Surrogate-model predictions

We ran ML-HSE06 on the nearest-neighbour pair of N substituting for O and N on the O sublattice in wurtzite BeO (P63mc) and found that its binding energy (positive if they attract) (N_O(-1) + N_O(-1) → N_O–N_O(-2)) is -0.76 eV.

We ran ML-estimated HSE06 on the nearest-neighbour configuration of the Sn_C substitutional defect and Sc at a site normally held by Si in 3C-SiC (F-43m) and found that its fixed-charge binding energy for Sc_Si(0) + Sn_C(+1) → Sc_Si–Sn_C(+1) is 1.56 eV.

We ran estimated hybrid DFT (HSE06) on a pair made of Sn incorporated on the Ga sublattice and the vanadium interstitial in IGZO (No. 10) (alloy with ordered site occupancy) and found that its binding energy (positive if they attract) (Sn_Ga(+1) + vanadium_i(+2) → Sn_Ga–vanadium_i(+3)) is -0.77 eV.

When the 1NN complex of Hf substituting for Mo with the Cl-on-S substitution in 2H-MoS2 (P63/mmc) is calculated with estimated HSE06, the binding energy (attraction positive) for Cl_S(+1) + Hf_Mo(-1) → Cl_S–Hf_Mo(0) is 0.96 eV.

We ran ML-HSE06 on Sr on Ti's site next to interstitial F in rutile TiO2 (P42/mnm) and found that its binding energy (positive if they attract) (Fermi level at mid-gap) is 0.32 eV.

When C substituting for Si with one Sc atom in place of a host Si atom as its nearest neighbour in low quartz (SiO2) is calculated with surrogate HSE06, the binding energy (positive if they attract) (C_Si(+1) + Sc_Si(0) → C_Si–Sc_Si(+1)) is 1.35 eV.

When substitutional Nb on the Hf site as a nearest neighbour of the Hf vacancy in HfO2 (Pca21) is calculated with ML-estimated HSE06, the binding energy (positive if they attract) (Fermi level at the host's own trapped hole's level) is 0.4 eV.

When Mg on the Ga sublattice and one Cu atom in an interstitial position on neighbouring sites in zinc-blende GaP is calculated with ML-predicted HSE06, the charge-conserving binding energy for Mg_Ga(-1) + Cu_i(+1) → Mg_Ga–Cu_i(0) is 0.61 eV.

When a single As atom replacing Ge and a single La atom replacing Ge side by side in rutile GeO2 is calculated with surrogate HSE06, the binding energy (positive if they attract) (between neutral defects) is 3.62 eV.

When a tantalum atom occupying a gallium site paired with a V_Ga vacancy in beta-Ga2O3 (C2/m) is calculated with ML-HSE06, the binding energy of the pair in charge state +1 is 1.4 eV.

We ran ML-estimated HSE06 on Mg on the B sublattice in the first coordination shell of Nb at a site normally held by B in c-BN and found that its binding energy (positive if they attract) (between neutral defects) is 4.28 eV.

We ran surrogate HSE06 on substitutional Sn on the Al sublattice beside C substituting for O in α-Al2O3 and found that its binding energy (attraction positive) for C_O(+4) + Sn_Al(+1) → C_O–Sn_Al(+5) is -1.22 eV.